Estimates from a network trained on simulations for materials that may not exist.

## RaCdO(O2) [P21/m]
ML-HSE06 results
estimated smallest direct gap: 2.80 eV